At the ML-r²SCAN level, the (0001) surface of trigonal Ca2H3I (No. 164) shows a surface formation energy of 0.3 J m-2.

According to ML-r2SCAN+rVV10, monolayer SnO on Rh(100) has an unrelaxed work of separation W_sep of 2.7 J m-2.

According to ML-HSE, monoclinic Ir9Mn3Si7U6 (No. 8) has a predicted band gap of 0.0 eV.

According to ML-r2SCAN+rVV10 with HSE06 band edges, Sr (001) on a Zr-ended SrZrO3 (010) substrate has an n-SBH of 0.3 eV.

According to ML-GGA-PBEsol, trigonal Li8LuTe13Ti4Zr (No. 156) has a predicted band gap of 0.0 eV.

At the ML-r²SCAN level, tetragonal LaSn2Zn2 (No. 129) (remark: without LO-TO splitting) shows a highest Γ-point phonon frequency of 206 1/cm.

According to ML-HSE, Y2CuO4 (I4cm) has a predicted band gap of 2.7 eV.

At the ML-G0W0 with spin-orbit coupling level, trigonal P3S8SiTl3 (No. 144) shows a predicted band gap of 3.2 eV.

At the ML-HSE level, monoclinic F4InY (No. 15) shows a predicted band gap of 3.5 eV.

At the ML-r2SCAN+rVV10 level, amorphous Bi63Al17Zr17Ti3 oxynitride with 50% N (remark: a learned potential made the glass) shows a formation energy E_f of -1.4 eV/atom.

According to ML-HSE06+SOC, the interface of In0.75Ga0.25As0.8125Sb0.1875 with In0.25Al0.75As0.75Sb0.25, pseudomorphic on InAs(001) (remark: this method failed a lab check) has an E_v(In0.75Ga0.25As0.8125Sb0.1875) - E_v(In0.25Al0.75As0.75Sb0.25) of 0.2 eV.

At the ML-r2SCAN, quasi-harmonic to first order level, LiPd2Zn15 (P-6m2) shows an α_V/3 at 300 K (r2SCAN) of 21 ×10⁻⁶ K⁻¹.

At the ML-HSE level, cubic F6K2LaNa (No. 225) shows a predicted band gap of 8.7 eV.

According to ML-r2SCAN with HSE06 band edges, ScGa3 on AlGaN2(0001) (remark: this method failed a lab check) has an n-SBH of 1.7 eV.

According to ML-r2SCAN with HSE06's shift, melt-quenched amorphous ZrNbHfSrOx (Zr:Nb:Hf:Sr = 52:20:17:11) (remark: a learned potential made the glass; this method failed a lab check) has a predicted Tauc band gap of 4.6 eV.

At the ML-r2SCAN with HSE06 band edges level, Gd_Zn in monoclinic Be2Se3Zn (No. 9) (remark: further charges may be stable; 4f levels left out) shows a (+/0) thermodynamic transition level above the valence band edge of 2.9 eV.

According to ML-r2SCAN+U, triclinic Al8Ba9Ca3La4O30 (No. 1) has a B_0 of 103 GPa.

According to ML-HSE, monoclinic O4P2Sr (No. 8) has a formation enthalpy of -2.2 eV/atom.

At the ML-r²SCAN level, the a-HfSiO4/crystalline Pb3HfN4 interface (remark: a learned potential made the glass) shows an unrelaxed work of separation of 0.8 J m-2.

At the ML-r2SCAN+rVV10 level, melt-quenched amorphous HfGeInOx (Hf:Ge:In = 45:31:24) (remark: a learned potential made the glass) shows a formation energy E_f of -2.6 eV/atom.

According to ML-HSE, rhombohedral Li2Mg7S8 (No. 160) has a predicted band gap of 4.2 eV.

According to ML-r²SCAN, the (110) surface of cubic Al2CTi6 (No. 225) has a work function φ of 3.6 eV.

According to ML-r2SCAN+rVV10 with HSE06 band edges, hexagonal BN (0001) on top of monoclinic BiVO4 (11-1), fit 2 has an E_v(BN) - E_v(BiVO4) of -0.2 eV.

At the ML-HSE06+SOC level, the interface of InxAl1−xN (x = 0.0625) with InxAl1−xN (x = 0.125), pseudomorphic on Al0.0625Ga0.9375N(10−10) (remark: this method failed a lab check) shows an E_v(In0.0625Al0.9375N) - E_v(In0.125Al0.875N) of -0.1 eV.

According to ML-r2SCAN+rVV10, trigonal Cl6Ge2Zn (No. 162) (remark: without LO-TO splitting) has a highest Γ-point phonon frequency of 271 1/cm.

At the ML-r²SCAN level, a Ni3B/ZnO (0001) Schottky junction shows a specific interfacial energy of 1.8 J m-2.

At the ML-r²SCAN level, W3Be4 (P-4m2) shows a modulus of rigidity of 167 GPa.

At the ML-r2SCAN+rVV10 level, amorphous Ti52Ta38Bi10 oxide (remark: a learned potential made the glass) shows a formation energy E_f of -3.0 eV/atom.

According to ML-HSE, OF2 (Imm2) has an electronic dielectric constant of 2.1.

At the ML-HSE06 with spin-orbit coupling where it matters, averaged at 300 K, over all directions level, tetragonal As6CuMnO18 (No. 139) shows a ⟨m_h*⟩ (HSE06) of 4 mₑ.

At the ML-HSE level, Si on B's site in CsTaB2O6 (Pmn21) (remark: further charges may be stable) shows a (0/−) thermodynamic transition level above the valence band edge of 3.5 eV.

At the ML-GGA-PBEsol level, neutral V_O in triclinic Ge24O47Rh (No. 1) (O-rich) shows a defect formation enthalpy ΔH_f of 2.4 eV.